ML-HSE06 with spin–orbit coupling predicts that Si0.125Ge0.875/Si0.9375Sn0.0625 on Ge(110) (remark: this method failed a lab check) has a conduction band lineup (Si$_{0.9375}$Sn$_{0.0625}$ measured from Si$_{0.125}$Ge$_{0.875}$) of -0.37 eV. ML-r2SCAN+rVV10 predicts that amorphous Zr42Sb31Zn27 oxide (remark: a learned potential made the glass) has a ΔE$_{f}$ of -2.50 eV atom⁻¹. ML-DFT-r2SCAN predicts that melt-quenched amorphous Si$_{0.47}$Li$_{0.39}$B$_{0.14}$O$_{x}$ (remark: a learned potential made the glass) has a DC dielectric constant of 5.53. ML-r2SCAN+rVV10 gives the interface between CuAu(101) and Mo-terminated dimolybdenum boride (001) (remark: this method failed a lab check) an interfacial cleavage energy of 3.84 J/m^2.